{"compound": "Sm-Lu-Ir-Pt compound Sm₂LuIr₃Pt₆", "space_group": "Pnma", "method": "ML-r2SCAN meta-GGA", "stiffness coefficient c12 [GPa]": 153}
{"compound": "ordered CaTe₀.₅S₀.₅", "space_group": "R3̄m", "method": "ML-r2SCAN+rVV10", "stiffness coefficient c12 [GPa]": 27}